Properties predicted by machine learning for real and hypothetical materials (not first-principles results).

formula, symmetry, theory, result
BaMg2Sc5In6Ru2, Pbam, ML-r2SCAN+rVV10, atomic volume 22.6 Å3/atom
BaUO2N, I4/mcm, ML-r2SCAN, energy offset of the next same-spin conduction band 0.03 eV
C12H9BrN2O4, P-1, ML-r2SCAN, r²SCAN energy gap without spin-orbit interaction 2.27 eV
Lu4Bi5Ru2Cl, Pmmn, ML-r2SCAN, interband imaginary permittivity ε″ at 1.25 eV 18.6